Estimated by a model fitted to DFT

Calculations on Si replacing Hf paired with the Mn interstitial (Si_Hf–Mn_i) in baddeleyite-type HfO2 with surrogate HSE06 (remark: shallow levels aren't counted) yield a transition level above valence band (-2/-3) of 5.46 eV. With ML-estimated HSE06, we obtain for Zn replacing Ga paired with the Co interstitial (Zn_Ga–Co_i) in GaN a binding energy (positive if they attract) (between neutral defects) of 3.66 eV. Calculations on F replacing C paired with the Mn interstitial (F_C–Mn_i) in 4H-SiC with ML-predicted HSE06 (remark: shallow levels aren't counted) yield a transition level below conduction band (+1/0) of 1.13 eV. Calculations on S replacing O paired with the N interstitial (S_O–N_i) in m-ZrO2 with ML-estimated HSE06 (remark: shallow levels aren't counted) yield a transition level above valence band (+1/-1) of 2.85 eV. With ML-predicted HSE06, we obtain for Li replacing Al paired with an Al-site vacancy (Li_Al–V_Al) in alpha-Al2O3 a binding energy (positive if they attract) (Li_Al(+1) + v_Al(+1) → Li_Al–v_Al(+2)) of 1.08 eV. Calculations on Zr replacing Ga paired with a Ga-site vacancy (Zr_Ga–V_Ga) in GaAs with ML-predicted HSE06 yield a binding energy (positive if they attract) (Zr_Ga(+1) + v_Ga(-2) → Zr_Ga–v_Ga(-1)) of 0.8 eV. With ML-predicted HSE06, we obtain for Fe replacing Al paired with a native Al interstitial (Fe_Al–Al_i) in AlN (remark: shallow levels aren't counted) a transition level above valence band (+3/+2) of 1.24 eV. Calculations on Al on Ga's site next to La on Ga's site in β-Ga2O3 (C2/m) with surrogate HSE06 yield a binding energy (positive if they attract) (between neutral defects) of 0.06 eV. Calculations on C on O's site next to Na on Sn's site in alpha-SnO (P4/nmm) with ML-estimated HSE06 (remark: shallow levels aren't counted) yield a transition level above valence band (+5/+4) of 0.3 eV. With ML-HSE06, we obtain for a native N interstitial paired with the Na interstitial (N_i–Na_i) in β-Si3N4 (P63/m) (remark: shallow levels aren't counted) a transition level above valence band (+1/0) of 1.43 eV. Calculations on As replacing O paired with the Li interstitial (As_O–Li_i) in quartz (SiO2) (P3221) with estimated HSE06 yield a binding energy (positive if they attract) (As_O(+1) + Li_i(+1) → As_O–Li_i(+2)) of -0.78 eV. Calculations on Ta hopping between interstitial positions in Si (q=+2) with ML-HSE06 yield a migration barrier of 2.21 eV. With estimated r2SCAN, we obtain for Br hopping between interstitial positions in GeO2 (P3121) (α-quartz, q=+3) a migration barrier of 1.21 eV. With ML-estimated HSE06, we obtain for Al replacing Zn paired with Ge replacing Zn (Al_Zn–Ge_Zn) in ZnO a binding energy (positive if they attract) (between neutral defects) of -0.02 eV.